{"formula": "NiTe2 (0001)/La4Ti3O12 (0001) interface", "xc": "ML-r2SCAN+rVV10 with HSE06 band edges", "remark": "this method failed a lab check", "Schottky barrier to the conduction band [eV]": 2.73}
{"formula": "amorphous Ge15Si70Te15", "xc": "ML-r2SCAN", "remark": "a learned potential made the glass", "DC dielectric constant": 15.9}
{"formula": "Na3PaS4", "sg": "Cmmm, No. 65", "case": "substitutional Mg impurity at the Na site", "xc": "ML-DD-RSH-CAM", "remark": "further charges may be stable", "trap level E_t − E_v (+1/0) [eV]": 2.85}
{"formula": "GaAs (110) with a SrTiN2 (001) overlayer, fit 2", "xc": "ML-r2SCAN+rVV10 with HSE06 band edges", "hole barrier from SrTiN2 into GaAs [eV]": 0.57}